Estimates for ideal, clean interfaces

Formula & Method & Remark & Result \\
\hline
RbN$_3$(001)/KLaO$_2$(0001) & estimated r2SCAN+rVV10 & - & work of separation (WoS) 0.3 J m⁻² \\
Ta$_4$AlC$_3$(0001)/Ga$_4$GeO$_8$(20$\bar{1}$) & estimated r2SCAN+rVV10 & this method failed a lab check: work of separation & work of separation (WoS) 3.5 J m⁻² \\
Im-3m Ta(100) on P42/mnm MgSb2O6(100) & estimated r2SCAN+rVV10 & this method failed a lab check: work of separation & work of separation (WoS) 4.24 J m⁻² \\
cubic C(111)/KLaTe$_2$(0001) & estimated r2SCAN+rVV10 & - & work of separation (WoS) 0.79 J m⁻² \\
Pd$_4$S(100)/SiC(111)B (F$\bar{4}$3m) & estimated r2SCAN+rVV10 & this method failed a lab check: work of separation & work of separation (WoS) 3.7 J m⁻² \\
Pm-3m NdZn(110) on I-42d AgGaTe2(110) & estimated r2SCAN+rVV10 & this method failed a lab check: work of separation & work of separation (WoS) 1.57 J m⁻² \\
R-3c LaAlO3(11-20) on F-43m ZnS(110) & estimated r2SCAN+rVV10 & - & work of separation (WoS) 1.26 J m⁻² \\
Pbca HfO2(011) on Pcca BiGaO3(001) & estimated r2SCAN+rVV10 & - & work of separation (WoS) 1.66 J m⁻² \\
P6/mmm HfB2(10-11) on I-42d AgInTe2(001) & estimated r2SCAN+rVV10 & this method failed a lab check: work of separation & work of separation (WoS) 2.09 J m⁻² \\
TaSb$_2$(001)/B$_6$As(10$\bar{1}$1) & estimated r2SCAN+rVV10 & this method failed a lab check: work of separation & work of separation (WoS) 3.18 J m⁻² \\
tetragonal MoO$_2$(001)/Lu(0001) & estimated r2SCAN+rVV10 & - & work of separation (WoS) 4.02 J m⁻² \\
Pm-3n Nb3Ge(110) on Fm-3m Co2FeAl(111) & estimated r2SCAN+rVV10 & - & work of separation (WoS) 4.83 J m⁻² \\
ScAs(100)/TaN(10$\bar{1}$0) (P$\bar{6}$m2) & estimated r2SCAN+rVV10 & - & work of separation (WoS) 0.95 J m⁻² \\
Mo-terminated Mo$_3$Si(110) (A15 structure) covered by Ir(111) & estimated r2SCAN+rVV10 & this method has passed no lab check, and failed one on pairs that react & interfacial cleavage energy 5.2 J m⁻² \\
Mg(0001)/MnPt(110) & estimated r2SCAN+rVV10 & - & work of separation (WoS) 2.79 J m⁻² \\
P63mc ZnS(10-10) [4H polytype] on P-3m1 HfSe2(0001) & estimated r2SCAN+rVV10 & - & work of separation (WoS) 0.3 J m⁻² \\
Pnma SrNbO3(101) on I4/mmm ZrAl3(001) & estimated r2SCAN+rVV10 & - & work of separation (WoS) 2.51 J m⁻² \\
Pd$_3$Te$_2$(010)/TaS$_2$(0001) & estimated r2SCAN+rVV10 & - & work of separation (WoS) 0.91 J m⁻² \\
Fd-3m PrPt2(111) on Fm-3m Co2FeAl(100) & estimated r2SCAN+rVV10 & - & work of separation (WoS) 3.72 J m⁻² \\
LaPb$_3$(110)/Mo$_3$Ga(110) & estimated r2SCAN+rVV10 & - & work of separation (WoS) 3.05 J m⁻² \\
P4/mmm MnPt(110) on P-3m1 Ho2O2Se(0001) & estimated r2SCAN+rVV10 & this method failed a lab check: work of separation & work of separation (WoS) 1.69 J m⁻² \\
Cmcm ScGe(111) on Cmcm Hf3AlN(010) & estimated r2SCAN+rVV10 & - & work of separation (WoS) 3.05 J m⁻² \\
Al3Sc(111) on Ta-ended TaN(10−12) (tungsten carbide structure) & estimated r2SCAN+rVV10 & this method has passed no lab check, and failed one on pairs that react & interfacial cleavage energy 3.1 J m⁻² \\
Mo$_2$GaC(0001)/SrPd$_5$(11$\bar{2}$1) & estimated r2SCAN+rVV10 & - & work of separation (WoS) 4.03 J m⁻² \\